Neural-network predictions for possibly hypothetical materials (not simulated directly).

crystal	space group	method	predicted band gap [eV]
Ac3Fe5Se12	No. 230	ML-r2SCAN	0.38
Y4Mg3Mn2	No. 10	ML-r2SCAN	0.00
AgInSiS4	No. 82	ML-r2SCAN+rVV10	2.27
YInSi	Cmcm	ML-rev-vdW-DF2	0.00